Estimates, from a fitted model

Inset: Ce₀.₆₃Gd₀.₃₇Ni₃ (P6₃/mmc); ML-estimated lattice parameter c = 9.87 angstroms.
Inset: TiRh6As4 (P-6m2); ML-estimated lattice parameter c = 3.515 angstroms.
Inset: Ba₃Ta₂Zn₀.₅₄Cd₀.₄₆O₉ (P-3m1); ML-estimated lattice parameter c = 7.68 angstroms.
Inset: LaPd₆Sn₆ (P6/mmm); ML-estimated lattice parameter c = 23.83 angstroms.
Inset: Nd₃AgSnSe₇ (P6₃); ML-estimated lattice parameter c = 5.87 angstroms.